* amorphous N0.8Hf0.2O2.4 on GaN: ML-r²SCAN with hybrid band edges (remark: a learned potential made the glass; this method failed a lab check) electron tunneling barrier 2.44 eV
* tetragonal TiAl3 (001) on top of GeP2Se4 (0001) (R-3m): ML-r²SCAN+rVV10 with HSE06 band edges (remark: this method failed a lab check) Schottky barrier height for electrons 0.23 eV
* NbNI2 (C2), neutral N vacancy, N-rich: ML-r²SCAN+rVV10 ΔE_f 2.98 eV
* Li2CuO2 (lithium cuprate) (#164), (0001) facet: ML-r²SCAN+U VBM depth below vacuum 3.26 eV
* Cu3NbSe2S2 (Cmm2), Cl on S's site: ML-DD-RSH-CAM (remark: further charges may be stable) E(0/-1) - E_VBM 2.54 eV
* MgZnPo2 (#160), Zn-on-Po antisite defect: ML-DD-RSH-CAM (remark: further charges may be stable) E(+1/0) - E_VBM 0.89 eV
* IrRh on amorphous HfO2 with 2 O/nm² between them: ML-r²SCAN (remark: a learned potential made the glass) unrelaxed work of separation 1.94 J/m2
* Mo (molybdenum), titanium dissolved at low concentration: ML-r²SCAN solution energy relative to the elemental solute -0.98 eV
* In0.6875Al0.3125As0.25P0.75–In0.625Al0.375As0.75Sb0.25 heterointerface, pseudomorphic on InP(110): ML-HSE06 + SOC (remark: this method failed a lab check) conduction band lineup (In0.625Al0.375As0.75Sb0.25 measured from In0.6875Al0.3125As0.25P0.75) -0.04 eV
* NiMg(SO4)2 (#14): ML-HSE06 ε_∞ 2.66
* Ca2Pt3CuSi4 (#115): ML-r²SCAN bulk modulus K 131 GPa
* Sr6Co(CN2)2N3 (P21212), at 300 K: ML-r²SCAN isotope-pure lattice thermal conductivity (LTC) 1.54 W/m·K